Estimates, from a fitted model

Columns: ML-estimated energy gap [electronvolts]; ML-estimated compression modulus [GPa]
In8S1.03Te13.97 = 1.0, 23.8
ClInSb2Se4 = 1.4, 28.9
CaGa4S7 = 3.5, 44.5
Na2Si2Cd3S8 = 3.2, 35.2
In3BSe6 = 1.8, 33.4
NaRbO = 3.1, 35.5
La4Ge3S5.25Se0.75O6 = 3.2, 77
Al2GePbSe6 = 2.0, 31.7
NaSm(PO3)2 = 6.0, 70
Sm0.2La1.8O3 = 5.3, 120
GdV0.98P0.02O4 (I4_1/amd) = 3.8, 124
I0.8Br0.2 = 1.3, 7.7
LiPSe2 = 1.5, 26.6
Y0.51In1.49O3 = 3.3, 169
Li0.2Na0.8GaN4H8 = 4.2, 25.4
Cu2SnPbSe4 = 1.0, 42.5
EuAl1.9Rh0.1S4 = 2.6, 44.2
GdAlSe3 = 2.3, 53
Sr2MnSn2S7 = 2.2, 38.8
BaSnHgSe4 = 2.2, 27.1
Rb3Ca3Co5S5Cl11 = 2.4, 22.1
TiAg2WO6 = 2.8, 94
Ga0.958In0.0394Te0.0501Se0.9525 = 2.0, 36.6
Cs2BaGe3S8 = 3.3, 19.2